Estimated by a model fitted to DFT

Mo(110) (Im3̄m) on an IrSi(101) (Pnma) substrate
functional: estimated r²SCAN+rVV10
work of separation per unit area: 4.5 J/m2

TiW(110) (Fd3̄m) [bcc (110)] on a Rh₂P(110) (Fm3̄m) substrate
functional: estimated r²SCAN+rVV10
work of separation per unit area: 4.6 J/m2

RuO₂(101) (P4₂/mnm) on an InBr(010) (Cmcm) substrate
functional: estimated r²SCAN+rVV10
remark: this method failed a lab check: work of separation
work of separation per unit area: 1 J/m2

Ni₃Si(110) (Pm3̄m) on a SrZnF₄(101) (I4₁/a) substrate
functional: estimated r²SCAN+rVV10
remark: this method failed a lab check: work of separation
work of separation per unit area: 1.3 J/m2

P42/n Zr3Si(100) on Pm-3m CoAl(100)
functional: estimated r²SCAN+rVV10
work of separation per unit area: 5.2 J/m2

P63/mmc Sr(10-11) on P-6m2 NbN(10-12)
functional: estimated r²SCAN+rVV10
work of separation per unit area: 2.6 J/m2

AuI(001) (P4₂/ncm) on a NaLuS₂(101̄4) (R3̄m) substrate
functional: estimated r²SCAN+rVV10
work of separation per unit area: 0.2 J/m2

P21/m TaSe3(001) on Fd-3m Ge(110)
functional: estimated r²SCAN+rVV10
remark: this method failed a lab check: work of separation
work of separation per unit area: 0.9 J/m2

Ir₃Ge₇(110) (Im3̄m) on a CuAl(112̄) (C2/m) substrate
functional: estimated r²SCAN+rVV10
work of separation per unit area: 2.5 J/m2

AuSn(101̄1) (P6₃/mmc) on a Rb₂HgO₂(101) (I4/mmm) substrate
functional: estimated r²SCAN+rVV10
remark: this method failed a lab check: work of separation
work of separation per unit area: 0.6 J/m2

Pm-3m NbRh3(100) on Pm-3m LaPb3(100)
functional: estimated r²SCAN+rVV10
work of separation per unit area: 3 J/m2

TiSb₂(112) (I4/mcm) on a C(0001) (P6₃/mmc) substrate
functional: estimated r²SCAN+rVV10
work of separation per unit area: 0.4 J/m2

Pm-3m Cu3Au(110) on 6H SiC(10-10)
functional: estimated r²SCAN+rVV10
remark: this method failed a lab check: work of separation
work of separation per unit area: 3 J/m2

Ti₉Se₂(010) (Pbam) on a ScRh₃(100) (Pm3̄m) substrate
functional: estimated r²SCAN+rVV10
work of separation per unit area: 4 J/m2

ZrC(100) (Fm3̄m) on a PtS(110) (P4₂/mmc) substrate
functional: estimated r²SCAN+rVV10
remark: this method failed a lab check: work of separation
work of separation per unit area: 1.7 J/m2

CoSi₂(110) (Fm3̄m) on an InN(101̄0) (P6₃mc) substrate
functional: estimated r²SCAN+rVV10
remark: this method failed a lab check: work of separation
work of separation per unit area: 2.2 J/m2

Ru(101̄0) (P6₃/mmc) on an Ir(100) (Fm3̄m) substrate
functional: estimated r²SCAN+rVV10
work of separation per unit area: 6.3 J/m2

Cmcm CaAg(010) on P6/mmm ThNi2(0001)
functional: estimated r²SCAN+rVV10
work of separation per unit area: 2.3 J/m2

C2/m Ti8Se3(001) on P63/mmc BN(0001)
functional: estimated r²SCAN+rVV10
remark: this method failed a lab check: work of separation
work of separation per unit area: 0.6 J/m2

TiSi₂(001) (Fddd) on a TaB₂(0001) (P6/mmm) substrate
functional: estimated r²SCAN+rVV10
work of separation per unit area: 4.8 J/m2

HfTe₅(010) (Cmcm) on a Ta(110) (Im3̄m) substrate
functional: estimated r²SCAN+rVV10
work of separation per unit area: 2 J/m2

MgCu₂(100) (Fd3̄m) on a PtAl(100) (P2₁3) substrate
functional: estimated r²SCAN+rVV10
work of separation per unit area: 3.1 J/m2

Fd-3m YPt2(111) on C2/m NbSb2(10-1)
functional: estimated r²SCAN+rVV10
work of separation per unit area: 2.4 J/m2

NbRu(111) (P4/mmm) on a Nb₅B₆(010) (Cmmm) substrate
functional: estimated r²SCAN+rVV10
work of separation per unit area: 5.1 J/m2

I-42m NiSi3P4(100) on P21/m TiS3(001)
functional: estimated r²SCAN+rVV10
work of separation per unit area: 0.2 J/m2

NbC(100) (Fm3̄m) on a Ta₄N₅(001) (I4/m) substrate
functional: estimated r²SCAN+rVV10
work of separation per unit area: 3.5 J/m2

SrPd₅(0001) (P6/mmm) on an AlF₃(0001) (R3̄c) substrate
functional: estimated r²SCAN+rVV10
remark: this method failed a lab check: work of separation
work of separation per unit area: 0.8 J/m2

FeAs₂(010) (Pnnm) on a HfO₂(011) (Pbca) substrate
functional: estimated r²SCAN+rVV10
work of separation per unit area: 0.7 J/m2

Pnnm CuSe2(010) on P6/mmm AlB2(10-12)
functional: estimated r²SCAN+rVV10
work of separation per unit area: 1.9 J/m2

Ti₅Se₄(100) (I4/m) on a CuI(110) (F4̄3m) substrate
functional: estimated r²SCAN+rVV10
remark: this method failed a lab check: work of separation
work of separation per unit area: 0.3 J/m2

Zn(0001) on top of rhombohedral MoB2-structured MoB₂(101̄4)
functional: estimated r²SCAN+rVV10
remark: this method has passed no lab check, and failed one on pairs that react
interface separation energy: 2.1 J/m2

Fm-3m HoS(100) on I4/mmm NbGa3(001)
functional: estimated r²SCAN+rVV10
work of separation per unit area: 2.1 J/m2